# Learned estimates of DFT results for possibly hypothetical materials

Calculations on Hf3ZrPb4O16 [I-4m2] with ML-r²SCAN yield a static dielectric constant ε$_0$ of 37.

With ML-r²SCAN, we obtain for CaAc2Ti6Cu3Cl2O18 [Im-3] a static dielectric constant ε$_0$ of 129.

Calculations on Ca$_{30}$FeVO$_{32}$ [P4/mmm, no. 123] with ML-r2SCAN+U and HSE06 yield a static dielectric constant ε$_0$ of 14.

Calculations on Ba$_2$HoRuO$_6$ [P2$_1$/c, no. 14] with ML-r2SCAN and HSE06 yield a static dielectric constant ε$_0$ of 25.